Estimates from a network trained on simulations for materials that may not exist (not simulated directly)

When BeC36Sc2Si34 (space group Cm, monoclinic) is calculated with ML-HSE06, the estimated E_gap is 2.81 eV.

We ran ML-HSE06 on BiGaO3 (space group Pm, monoclinic) and found that its estimated E_gap is 3.45 eV.

We ran ML-HSE06 on Ba9CuLa4Nb2O19 (space group P-3, trigonal) and found that its estimated E_gap is 0.67 eV.

We ran ML-HSE06 on CsTlSe (space group P4/nmm) and found that its estimated E_gap is 1.68 eV.

We ran ML-HSE06 on K2AlO4 (space group Pnma) and found that its estimated E_gap is 3.49 eV.

We ran ML-HSE06 on SrGa4O7 (space group P-31c) and found that its estimated E_gap is 4.47 eV.

We ran ML-HSE06 on Cu3F6Ni (space group P-421m, tetragonal) and found that its estimated E_gap is 0.05 eV.

We ran ML-DD-RSH-CAM with spin-orbit coupling on Al4CdP4Se (space group R3m, rhombohedral) and found that its estimated E_gap is 2.49 eV.

When HTbTe (space group P-6m2, hexagonal) is calculated with ML-HSE06 (remark: 4f levels left out), the estimated E_gap is 1.99 eV.

We ran ML-HSE06 on BaRb2ScTe4 (space group P2/m, monoclinic) and found that its estimated E_gap is 0.00 eV.

When BaNb2Nd2O12W (space group C2/c, monoclinic) is calculated with ML-HSE06 (remark: 4f levels left out), the estimated E_gap is 5.28 eV.

We ran ML-HSE06 on InO3Ra (space group Pm-3m, cubic) and found that its estimated E_gap is 0.00 eV.

We ran ML-HSE06 on CsCuPbS2 (space group P2/c, monoclinic) and found that its estimated E_gap is 1.77 eV.

We ran ML-DD-r2SCANH with spin-orbit coupling on InIrO3 (space group Pnma, orthorhombic) and found that its estimated E_gap is 1.65 eV.

We ran ML-HSE06 on Na2O8SnV2 (space group P-3, trigonal) and found that its estimated E_gap is 5.00 eV.

When Cd7K2Mg7S15 (space group Pm, monoclinic) is calculated with an ML model of an optimally tuned hybrid with spin-orbit coupling, the estimated E_gap is 3.65 eV.

When ScIn3O3 (space group R3) is calculated with ML-HSE06, the estimated E_gap is 0.00 eV.

When CdMgTe4 (space group C2/m, monoclinic) is calculated with ML-G0W0 with spin-orbit coupling, the estimated E_gap is 0.72 eV.

When Ir2Sb2TaY (space group Pmm2, orthorhombic) is calculated with ML-HSE06, the estimated E_gap is 1.25 eV.

When BiMn4Se8 (space group R-3m, rhombohedral) is calculated with ML-HSE06, the estimated E_gap is 0.00 eV.

We ran ML-HSE06 on As2BH4NO8Zn (space group P-1, triclinic) and found that its estimated E_gap is 5.59 eV.

We ran ML-HSE06 on As2CoMg2Mn3O12 (space group P-1, triclinic) and found that its estimated E_gap is 2.57 eV.

When In8PbSe28Ti7 (space group P1, triclinic) is calculated with ML-DD-r2SCANH with spin-orbit coupling, the estimated E_gap is 1.26 eV.

We ran ML-HSE06 on CsO4OsRb2 (space group P-1, triclinic) and found that its estimated E_gap is 1.83 eV.

When MgSi3 (space group P21/c) is calculated with ML-HSE06, the estimated E_gap is 0.00 eV.

When Sb6H5Cl3S (space group P-1) is calculated with ML-HSE06, the estimated E_gap is 1.74 eV.

We ran ML-HSE06 on As2BaSn2 (space group P42mc, tetragonal) and found that its estimated E_gap is 0.69 eV.

We ran ML-HSE06+D3 on As2OSeS (space group P21/m) and found that its estimated E_gap is 1.61 eV.

We ran ML-HSE06 on BeAlC2 (space group P63/mmc) and found that its estimated E_gap is 0.04 eV.

When Cd18O36RaZn17 (space group P-4m2, tetragonal) is calculated with ML-HSEsol, the estimated E_gap is 1.46 eV.

When CoLi2N8SrZr5 (space group P-3m1, trigonal) is calculated with ML-HSE06, the estimated E_gap is 0.06 eV.

When Zn3Sb2P4 (space group P21) is calculated with ML-HSE06, the estimated E_gap is 1.01 eV.